Output of a DFT surrogate for real and hypothetical materials:

monolayer ZrS3 on a Co (10-10) electrode by ML-r2SCAN+rVV10 with HSE06 band edges (remark: this method failed a lab check) => electron barrier 0.22 eV
monolayer BiOBr on a TiC (100) electrode by ML-r2SCAN+rVV10 with HSE06 band edges (remark: this method failed a lab check) => electron barrier -0.20 eV
monolayer SnSe on a Ca2N electrode by ML-r2SCAN+rVV10 with HSE06 band edges (remark: this method failed a lab check) => electron barrier 0.65 eV
monolayer h-BN on a Ru (0001) electrode by ML-r2SCAN+rVV10 with HSE06 band edges (remark: this method failed a lab check) => electron barrier 2.88 eV
monolayer GaSe on a ZrSiS electrode by ML-r2SCAN+rVV10 with HSE06 band edges (remark: this method failed a lab check) => electron barrier 1.49 eV
monolayer GeSe on a PdTe2 electrode by ML-r2SCAN+rVV10 with HSE06 band edges (remark: this method failed a lab check) => electron barrier 1.30 eV
monolayer WSSe (S side down) on an Ag (100) electrode by ML-r2SCAN+rVV10 with HSE06 band edges (remark: this method failed a lab check) => electron barrier 0.39 eV
monolayer PdS2 on an AuIn2 (111) electrode by ML-r2SCAN+rVV10 with HSE06 band edges (remark: this method failed a lab check) => electron barrier 0.48 eV
monolayer MoTe2 on a Ni (111) electrode by ML-r2SCAN+rVV10 with HSE06 band edges (remark: this method failed a lab check) => electron barrier 0.71 eV
monolayer Bi2Te3 on a Pb (110) electrode by ML-r2SCAN+rVV10 with HSE06 band edges (remark: this method failed a lab check) => electron barrier -0.77 eV
monolayer WS2 on Sb(0001) by ML-r2SCAN+rVV10 with HSE06 band edges (remark: this method failed a lab check) => electron barrier 0.40 eV
monolayer MoS2 on a Bi (01-12) electrode by ML-r2SCAN+rVV10 with HSE06 band edges (remark: this method failed a lab check) => electron barrier 0.35 eV
monolayer SnO on a Zn (10-10) electrode by ML-r2SCAN+rVV10 with HSE06 band edges (remark: this method failed a lab check) => electron barrier 1.80 eV
monolayer GaTe on Ti3C2Cl2 by ML-r2SCAN+rVV10 with HSE06 band edges (remark: this method failed a lab check) => electron barrier 1.04 eV
monolayer PdSe2 on an Os (0001) electrode by ML-r2SCAN+rVV10 with HSE06 band edges (remark: this method failed a lab check) => electron barrier 1.10 eV
monolayer PdSe2 on a PdTe2 electrode by ML-r2SCAN+rVV10 with HSE06 band edges (remark: this method failed a lab check) => electron barrier 1.00 eV
monolayer GeS on a ZrC (100) electrode by ML-r2SCAN+rVV10 with HSE06 band edges (remark: this method failed a lab check) => electron barrier 1.21 eV
monolayer HfS2 on Ir(100) by ML-r2SCAN+rVV10 with HSE06 band edges (remark: this method failed a lab check) => electron barrier 0.67 eV
monolayer MoSe2 on a CoSi2 (110) electrode by ML-r2SCAN+rVV10 with HSE06 band edges (remark: this method failed a lab check) => electron barrier 0.68 eV
monolayer phosphorene on a graphite electrode by ML-r2SCAN+rVV10 with HSE06 band edges (remark: this method failed a lab check) => electron barrier 0.74 eV
monolayer phosphorene on a Cd (10-10) electrode by ML-r2SCAN+rVV10 with HSE06 band edges (remark: this method failed a lab check) => electron barrier 0.32 eV
monolayer GaSe on a Cd (0001) electrode by ML-r2SCAN+rVV10 with HSE06 band edges (remark: this method failed a lab check) => electron barrier 0.51 eV
monolayer BiOBr on an Au (100) electrode by ML-r2SCAN+rVV10 with HSE06 band edges (remark: this method failed a lab check) => electron barrier -0.20 eV
monolayer ZrS2 on a RuAl (110) electrode by ML-r2SCAN+rVV10 with HSE06 band edges (remark: this method failed a lab check) => electron barrier 0.57 eV